{"compound": "Cs2GeTe3", "space_group": "C2/m", "method": "ML-r2SCAN+rVV10", "highest longitudinal-optic mode frequency at the Brillouin zone centre [cm⁻¹]": 262}
{"compound": "Al4FePt2Se15U2", "space_group": "C2/c", "method": "ML-r2SCAN meta-GGA", "highest longitudinal-optic mode frequency at the Brillouin zone centre [cm⁻¹]": 393}
{"compound": "As2Cu2MgS19Si", "space_group": "I-42m", "method": "ML-r2SCAN meta-GGA", "highest longitudinal-optic mode frequency at the Brillouin zone centre [cm⁻¹]": 531}
{"compound": "Fe2KS3", "space_group": "Cmcm", "method": "ML-r2SCAN+rVV10", "highest longitudinal-optic mode frequency at the Brillouin zone centre [cm⁻¹]": 420}